Estimates, from a fitted model

# ML-estimated band gap energy [electronvolts]; ML-estimated Debye characteristic temperature [K]; ML-estimated formation enthalpy [eV atom⁻¹]; ML-estimated ion-clamped dielectric constant; ML-estimated highest optical phonon frequency [cm⁻¹]
Sr1.98Ba0.02MgMoO6 | 2.66, 490, -2.9, 4.4, 830
Al0.58Ga0.42N | 4.71, 769, -1.3, 4.5, 770
SiGe6Te10 | 0.82, 157, -0.14, 16, 380
monoclinic iron sesquisulfide (No. 11) | 0.79, 362, -0.54, 12, 420
Li2Ti6S13 | 0.63, 360, -1.5, 11, 410
rhombohedral Be2Si0.85Ge0.15O4 (No. 148) | 7.88, 897, -3.1, 2.7, 1100
Sr0.95Ba0.05O | 5.49, 410, -3.0, 3.5, 300
Cu2CdGeS2.8Se1.2 | 1.82, 272, -0.48, 7.3, 370
KLaO3 | 4.06, 312, -2.5, 3.4, 760
Sc0.07Al0.93N | 5.75, 896, -1.7, 4.3, 800
Cs2LaLiCl6 | 7.42, 187, -2.5, 2.8, 270
Mn4Ag4Sb2O11 | 1.96, 339, -1.4, 4.7, 620
rhombohedral Fe3GaO6 (No. 167) | 2.25, 583, -1.8, 5.7, 680
Cs2PtCl3.84I0.16 | 2.18, 119, -1.6, 2.7, 320
Ba5Ta2Sb2O15 | 4.06, 387, -2.9, 4.1, 830
monoclinic Rb2V4GeO9 (No. 4) | 1.27, 407, -2.4, 3.9, 840
Br3RbSn | 2.20, 135, -1.3, 4.2, 120
PrFeTe3 | 0.13, 189, -0.9, 16, 200
monoclinic Hf2As1.5P0.5O9 (No. 12) | 5.58, 421, -2.8, 3.2, 1100
GaNO3 | 4.04, 358, -1.0, 3.0, 1400
GeB2.95S0.05 | 2.21, 772, -0.07, 9, 1000
As0.9N0.1I3 | 2.22, 106, -0.08, 6.9, 330
Ca10S(PS4)6 | 3.27, 318, -1.4, 4.7, 590
Au0.95FOPt0.05 | 1.71, 214, -0.54, 5.3, 690